Properties predicted by machine learning (not simulated directly):

amorphous Si22Ge9Se69 | ML-r2SCAN with HSE06's shift (remark: a learned potential made the glass; this method failed a lab check) | predicted E_g (Tauc) 1.98 eV
bcc Mo, In as a dilute alloying solute | ML-r²SCAN | solution energy E_sol (elemental solute reference) 0.84 eV
Rh2MnPb (I4/mmm) | ML-r2SCAN, quasi-harmonic to first order | r2SCAN-calculated average linear thermal expansivity at T = 300 K 12.6 10⁻⁶/K
Sr3Ta2O9 (C2/c), La-on-Sr substitution | ML-r2SCAN with HSE06 band edges (remark: further charges may be stable) | E(+1/0) - E_VBM 4.16 eV
Ga4Ge3 (C2/c), (111) surface | ML-r²SCAN | workfunction 4.43 eV
CaY2S4 (Pnma), Zr-on-Y substitution | ML-DD-RSH-CAM (remark: further charges may be stable) | E(+1/0) - E_VBM 2.59 eV
amorphous Fe59B15Ni14Nb12 | ML-r²SCAN (remark: a learned potential made the glass) | formation energy per atom 0.03 eV/atom
Li4CoTiO6 (C2) | ML-HSE06 | high-frequency relative permittivity 4.84
Si0.0625Ge0.90625Sn0.03125/Si on a (001) GaAs substrate | ML-HSE06 + SOC (remark: this method failed a lab check) | CBO (Si relative to Si0.0625Ge0.90625Sn0.03125) -0.69 eV
Ba4Bi2O9 (P63/mmc) | ML-HSE06 | predicted E_gap 3.04 eV
As28Ga34S38 glass | ML-r2SCAN+D3 (remark: a learned potential made the glass) | formation energy per atom -0.45 eV/atom
La5Au2Sb (I4/mcm) | ML-r²SCAN | plasma frequency 2.07 eV
SnTi2O4 (P42/m) | ML-r2SCAN+U | valence-band hole effective mass 1.99 m0
Cu3SiO4 (I-42m) | ML-HSE06 | predicted E_gap 0.00 eV
Ba3As2PdPtS11 (P-1) | ML-r2SCAN+rVV10 | predicted E_gap 1.52 eV
H3Ta97 glass (3.186 g/cm3) | ML-r2SCAN+rVV10 (remark: a learned potential made the glass) | formation energy per atom 0.47 eV/atom
WC on ZnS(001) | ML-r²SCAN | interface energy per unit area 2.38 J m⁻²
ZrBi4O8 (C2/c), (310) facet | ML-r²SCAN | ionization potential 5.01 eV
ZrCrSi2 (Immm), (001) facet | ML-r²SCAN | workfunction 3.80 eV
YB12 deposited on CdSe(10-10) | ML-r²SCAN | interface energy per unit area 1.55 J m⁻²
rhombohedral Sb2Te2Se(0001)/cubic SnF3(100) heterointerface | ML-r2SCAN+rVV10 with HSE06 band edges | VBO (Sb2Te2Se relative to SnF3) 3.03 eV
La4TeSeO12 (P-43m) | ML-HSE06 | predicted E_gap 4.26 eV
V5FeRu2 (I4/mmm) | ML-r²SCAN | shear elastic modulus 102 GPa
Fe72Hf9Zr19 glass | ML-r²SCAN (remark: a learned potential made the glass) | formation energy per atom 0.04 eV/atom